Estimates for ideal, clean interfaces

I4/mmm HfH2(112) on Cmcm Zr3AlN(021)
functional: ML-predicted r2SCAN+rVV10
work of separation: 2.67 J/m²

film of CoF2(100) [P42/mnm] on MgF2(100) [P42/mnm]
functional: ML-predicted r2SCAN+rVV10
work of separation: 1.72 J/m²

film of Rh(100) [Fm-3m] on TaN(10-11) [P-6m2]
functional: ML-predicted r2SCAN+rVV10
work of separation: 5.29 J/m²

film of SiO2(001) [P41212] on MgI2(0001) [P-3m1]
functional: ML-predicted r2SCAN+rVV10
work of separation: 0.22 J/m²

film of Ti(10-10) [P63/mmc] on Cu3Sn(001) [Pmmn]
functional: ML-predicted r2SCAN+rVV10
work of separation: 3.24 J/m²

film of V3Si(111) [Pm-3n] on Li(111) [Im-3m]
functional: ML-predicted r2SCAN+rVV10
work of separation: 2.09 J/m²

W(110)–CaMoO4(001) interface
functional: ML-predicted r2SCAN+rVV10
remark: this method failed a lab check: a work of adhesion's change between two substrates
work of separation: 1.63 J/m²

film of Pd3S(110) [Cmcm] on Rh2O3(100) [Pbcn]
functional: ML-predicted r2SCAN+rVV10
remark: this method failed a lab check: work of separation
work of separation: 1.87 J/m²

film of AgAlSe2(110) [I-42d] on AlAs(110) [F-43m]
functional: ML-predicted r2SCAN+rVV10
work of separation: 0.7 J/m²

Cmcm Hf3AlN(001) on Fm-3m ScS(100)
functional: ML-predicted r2SCAN+rVV10
work of separation: 1.47 J/m²

film of Gd2BiO2(001) [I4/mmm] on BiTi8O7(010) [Cmmm]
functional: ML-predicted r2SCAN+rVV10
work of separation: 2.81 J/m²

Al3Sc(111)–Na2O(111) interface
functional: ML-predicted r2SCAN+rVV10
remark: this method failed a lab check: a work of adhesion's change between two substrates
work of separation: 0.45 J/m²